Machine-learning estimates, not calculations

| compound | theory | remark | work of separation (WoS) [J m⁻²] |
|---|---|---|---|
| P63mc GaN(10-10) on Pm-3m SrMnO3(111) | ML-r²SCAN+rVV10 | - | 2.2 |
| TbHg(111)/body-centered cubic tungsten(110) interface | ML-r²SCAN+rVV10 | - | 3.3 |
| Fm-3m Ir2P(111) on P63/mmc K3Sb(0001) | ML-r²SCAN+rVV10 | this method failed a lab check: work of separation | 1.1 |
| P63/mcm Zr5Al3C(10-11) on I4/mmm Th2N2Te(103) | ML-r²SCAN+rVV10 | this method failed a lab check: work of separation | 1.9 |